Estimated by a model fitted to DFT

[estimated r²SCAN+rVV10] Fm-3m HfB12(100) on Pnma SrCO3(101) (remark: this method failed a lab check: work of separation): work of separation per unit area = 1.1 J/m²
[estimated r²SCAN+rVV10] P6222 NbGe2(10-10) on I-42d CuInSe2(110) (remark: this method failed a lab check: work of separation): work of separation per unit area = 1.4 J/m²
[estimated r²SCAN+rVV10] Fm-3m ZrB12(110) on Pm-3n Nb3Sn(110): work of separation per unit area = 6.3 J/m²
[estimated r²SCAN+rVV10] Fm-3m ErAs(100) on P4/nmm SnO(001) (remark: this method failed a lab check: work of separation): work of separation per unit area = 0.5 J/m²